A fitted model's guesses for materials that may not exist (not first-principles results)

With ML-r2SCAN, we obtain for Sc₃AgHf₃ (#12) a resistivity times mean free path along worst axis of 37.9 ×10⁻¹⁶ Ω m².

Calculations on BiNa₂KBr₆ (#146) with ML-r2SCAN+rVV10 yield a hole mass (in the ab plane) of 10.0 m_e.

Calculations on platinum silicide (101) [Pnma] covered by indium monoselenide (0001) [R3m] with ML-r2SCAN+rVV10 yield a shortest distance across of 2.59 Å.

Calculations on Zn₂AgNi (#123) with ML-r2SCAN yield a mean interband ε2 from 800 to 2500 nm of 15.3.

With ML-HSE06+SOC, we obtain for InN/GaAs0.875P0.125 on InP(001) a predicted second layer's gap of 0.72 eV.

With ML-r2SCAN+rVV10, we obtain for SiSSe₃ (#148) a zero point energy of 38.4 meV/atom.

Calculations on InCuCa (#62) with ML-r2SCAN yield an interband ε2 (1.5 eV) of 24.7.

Calculations on P63/mmc AlTi4N3(0001) on R-3m Ca2Pt3O8(0001) with ML-r2SCAN+rVV10 with HSE06 band edges (remark: this method failed a lab check) yield a hole barrier of 1.59 eV.